Machine-learning estimates, not calculations

1. silicon, tellurium–beryllium defect pair (Te_Si–Be_i): ML-predicted HSE06 binding energy (> 0 is attractive) for Te_Si⁰ + Be_i⁰ ⇌ (Te_Si-Be_i)⁰ 0.77 eV
2. 2H-tungsten diselenide (space group P63/mmc), fluorine–germanium defect pair (FSe–GeW): ML-predicted HSE06 (remark: shallow levels aren't counted) (0/-) CTL above the VBM 0.21 eV
3. zircon-type hafnium silicate (space group I41/amd), Cd_i diffusion, q=+2: ML-estimated HSE06 migration barrier 0.18 eV
4. gallium arsenide, arsenic–molybdenum defect pair (AsGa–MoGa): surrogate HSE06 (remark: shallow levels aren't counted) (3+/2+) CTL above the VBM 0.12 eV
5. cubic boron nitride, magnesium–iron defect pair (Mg_B–Fe_i): ML-HSE06 binding energy (> 0 is attractive) for Mg_B⁻ + Fe_i⁰ ⇌ (Mg_B-Fe_i)⁻ 0.68 eV
6. corundum alumina (space group R-3c), Mn_i diffusion, q=+2: estimated r2SCAN migration barrier 3.5 eV
7. C54 titanium disilicide (space group Fddd), migration of the Pt_Si–V_Si pair: surrogate r2SCAN migration barrier 1.48 eV
8. monoclinic zirconia, aluminum–arsenic defect pair (AlZr–AsO): surrogate HSE06 binding energy (> 0 is attractive) for Fermi level at the host's own trapped hole's level 2.42 eV